Surrogate-model predictions

* rhombohedral RbDyO₂(0001)/hexagonal AlN(0001)A interface: ML-predicted r²SCAN+rVV10 work of separation 0.66 J/m²
* trigonal Co₂AlSi₂(112̄0)/orthorhombic Ca₃SiO(001) interface: ML-predicted r²SCAN+rVV10 (remark: this method failed a lab check: work of separation) work of separation 1.63 J/m²
* tetragonal Hf₂Si(001)/half-Heusler YNiSb(100) interface: ML-predicted r²SCAN+rVV10 (remark: this method failed a lab check: work of separation) work of separation 2.89 J/m²
* hexagonal LaCu₂(0001)/body-centered cubic W(110) interface: ML-predicted r²SCAN+rVV10 work of separation 3.94 J/m²